Estimated by a model fitted to DFT

Task: estimate the ML-estimated r2SCAN+rVV10 result for an I4/mmm K2MgH4(001)/F-43m ZrCoBi(110) junction.
Answer: interface separation energy 0.5 J/m²

Task: estimate the ML-estimated r2SCAN+rVV10 result for a P42/n Zr3Si(100)/Fm-3m Th(100) junction.
Answer: interface separation energy 2.7 J/m²

Q: What does ML-estimated r2SCAN+rVV10 give for a C2/m Nb6C5(110)/Fm-3m Al(100) junction?
A: The interface separation energy is 3 J/m².

Task: estimate the ML-estimated r2SCAN+rVV10 result for a P21/c La2SiO5(100)/Fm-3m BaS(100) junction.
Answer: interface separation energy 0.7 J/m²

Task: estimate the ML-estimated r2SCAN+rVV10 result for a P4/mmm TiAl(001)/P63/mmc Zr3Al3C5(0001) junction.
Answer: interface separation energy 3.7 J/m²

Task: estimate the ML-estimated r2SCAN+rVV10 result for Pa-3 PdAs2(100) on Pm-3m YZn(110).
Answer: interface separation energy 2.6 J/m²

Task: estimate the ML-estimated r2SCAN+rVV10 result for Pm-3n V3Ge(110) on P63/mmc Ti2InN(0001).
Answer: interface separation energy 4.2 J/m²

Task: estimate the ML-estimated r2SCAN+rVV10 result for Pm-3m Cu3Au(110) on P4/mmm MnIr(112).
Answer: interface separation energy 4.1 J/m²

Q: What does ML-estimated r2SCAN+rVV10 give for an I4/mcm Ni2B(101)/P4/nmm Ba2OTe(001) junction (remark: this method failed a lab check: work of separation)?
A: The interface separation energy is 1 J/m².

Q: What does ML-estimated r2SCAN+rVV10 give for Sr(111) deposited on HfSi(210) (remark: this method has passed no lab check, and failed one on pairs that react)?
A: The work of interfacial separation per unit area is 1.6 J/m².

Q: What does ML-estimated r2SCAN+rVV10 give for a P63/mmc WS2(0001)/R-3m RbSmSe2(0001) junction?
A: The interface separation energy is 0.3 J/m².

Q: What does ML-estimated r2SCAN+rVV10 give for a P6/mmm HfB2(0001)/P6/mmm TiB2(0001) junction?
A: The interface separation energy is 9.5 J/m².

Q: What does ML-estimated r2SCAN+rVV10 give for Pnma La2TiO5(001) on P4/nmm WO3(001)?
A: The interface separation energy is 0.6 J/m².

Q: What does ML-estimated r2SCAN+rVV10 give for Sn(100) deposited on PdSi(011) (remark: this method has passed no lab check, and failed one on pairs that react)?
A: The work of interfacial separation per unit area is 1.5 J/m².

Task: estimate the ML-estimated r2SCAN+rVV10 result for a F-43m SiC(110)/Cmce LaOS(201) junction.
Answer: interface separation energy 1.8 J/m²

Q: What does ML-estimated r2SCAN+rVV10 give for Pt(001) on HfSi(111) (FeB structure) (remark: this method has passed no lab check, and failed one on pairs that react)?
A: The work of interfacial separation per unit area is 5.1 J/m².

Q: What does ML-estimated r2SCAN+rVV10 give for a P-1 HfZrO4(110) [baddeleyite (110)]/P212121 BaSiO3(001) junction?
A: The interface separation energy is 1.3 J/m².

Q: What does ML-estimated r2SCAN+rVV10 give for a Fd-3m TiW(110) [bcc (110)]/Fm-3m Pt(110) junction?
A: The interface separation energy is 5.8 J/m².

Q: What does ML-estimated r2SCAN+rVV10 give for a Pm-3m MgAg(110)/P6/mmm ThIr5(0001) junction?
A: The interface separation energy is 3.8 J/m².

Q: What does ML-estimated r2SCAN+rVV10 give for a Fm-3m HoN(100)/I4/mmm Sr4As2O(001) junction?
A: The interface separation energy is 0.8 J/m².

Task: estimate the ML-estimated r2SCAN+rVV10 result for Zn(0001) deposited on Sn-ended SrSnO3(010) (remark: this method failed a lab check: a work of adhesion's change between two substrates).
Answer: work of interfacial separation per unit area 1.2 J/m²

Task: estimate the ML-estimated r2SCAN+rVV10 result for P-62m TaN(10-10) on Cmcm ScSi(111).
Answer: interface separation energy 3.1 J/m²

Q: What does ML-estimated r2SCAN+rVV10 give for a C2/c Pd5B2(100)/P-31m Ta2N(10-10) junction?
A: The interface separation energy is 4.2 J/m².

Task: estimate the ML-estimated r2SCAN+rVV10 result for Os(0001) deposited on NiSi2(110) (remark: this method has passed no lab check, and failed one on pairs that react).
Answer: work of interfacial separation per unit area 4.2 J/m²

Q: What does ML-estimated r2SCAN+rVV10 give for a Fm-3m Cu(111)/Fm-3m CoSi2(110) junction?
A: The interface separation energy is 3.3 J/m².

Task: estimate the ML-estimated r2SCAN+rVV10 result for Mg(0001) deposited on V-ended VB2(0001) (remark: this method has passed no lab check, and failed one on pairs that react).
Answer: work of interfacial separation per unit area 2.9 J/m²

Q: What does ML-estimated r2SCAN+rVV10 give for a Pnma Ni2Si(001)/P-31m CdAs2O6(10-10) junction (remark: this method failed a lab check: work of separation)?
A: The interface separation energy is 3.1 J/m².

Task: estimate the ML-estimated r2SCAN+rVV10 result for a Fdd2 Y3Ge5(011)/Cmcm TaB(111) junction.
Answer: interface separation energy 3 J/m²

Task: estimate the ML-estimated r2SCAN+rVV10 result for a Cmce Ga(001)/P63/mmc NiSb(0001) junction.
Answer: interface separation energy 2.8 J/m²

Q: What does ML-estimated r2SCAN+rVV10 give for a Pm-3m CoAl(110)/P-3m1 BaMg2Sb2(0001) junction (remark: this method failed a lab check: work of separation)?
A: The interface separation energy is 1.7 J/m².

Q: What does ML-estimated r2SCAN+rVV10 give for P6/mmm YSi2(10-11) on C2/c LaNbO4(22-1) (remark: this method failed a lab check: work of separation)?
A: The interface separation energy is 1 J/m².

Q: What does ML-estimated r2SCAN+rVV10 give for an Im-3 IrAs3(100)/Pa-3 PtAs2(100) junction?
A: The interface separation energy is 2 J/m².